Estimates from a network trained on simulations (not first-principles results):

Within ML-r2SCAN+rVV10 shifted to the HSE06 gap, La2ZrSe5 (Pnma) is found to have a long-wavelength birefringence of 0.10. Within ML-r2SCAN meta-GGA, YIn2Ag3Pt3Rh3 (P31m) is found to have an imaginary part of the interband dielectric function at 1.5 eV of 25.